Estimates for ideal, clean interfaces

Compound  Method  Remark  Result
rhombohedral Y$_{2}$C(10$\bar{1}$4) on top of cubic CsAu(110)  ML-predicted r²SCAN+rVV10  this method failed a lab check: work of separation  interface separation energy 1.1 J m-2
cubic Cu$_{3}$TaSe$_{4}$(100) on top of cubic InP(100)  ML-predicted r²SCAN+rVV10  -  interface separation energy 1 J m-2
tetragonal ZrAl$_{3}$(001) on top of tetragonal CdZnTe$_{2}$(001) [zincblende (100)]  ML-predicted r²SCAN+rVV10  this method failed a lab check: work of separation  interface separation energy 0.9 J m-2
cubic Ir(110) on top of orthorhombic CoB(210)  ML-predicted r²SCAN+rVV10  -  interface separation energy 4.8 J m-2
orthorhombic CoB(210) on top of cubic Ge(100)  ML-predicted r²SCAN+rVV10  this method failed a lab check: work of separation  interface separation energy 2.7 J m-2
tetragonal ZnSnSb$_{2}$(110) on top of orthorhombic GdAlO$_{3}$(100)  ML-predicted r²SCAN+rVV10  -  interface separation energy 0.6 J m-2
orthorhombic CoB(110) on top of orthorhombic LaRhO$_{3}$(001)  ML-predicted r²SCAN+rVV10  this method failed a lab check: work of separation  interface separation energy 3.3 J m-2
In(101)–ThO$_{2}$(111) interface  ML-predicted r²SCAN+rVV10  this method failed a lab check: a work of adhesion's change between two substrates  work of interfacial separation per unit area 0.5 J m-2
hexagonal TaB$_{2}$(0001) on top of cubic PdCu$_{3}$(111)  ML-predicted r²SCAN+rVV10  -  interface separation energy 4.4 J m-2
Pm-3m TaIr3(110) on P63/mmc Zr(10-10)  ML-predicted r²SCAN+rVV10  -  interface separation energy 5.7 J m-2
Im-3m Na(110) on P6/mmm TaB2(0001)  ML-predicted r²SCAN+rVV10  -  interface separation energy 1.8 J m-2
P63/mmc Cr2AlC(0001) on P3221 SiO2(10-11)  ML-predicted r²SCAN+rVV10  this method failed a lab check: work of separation  interface separation energy 2.7 J m-2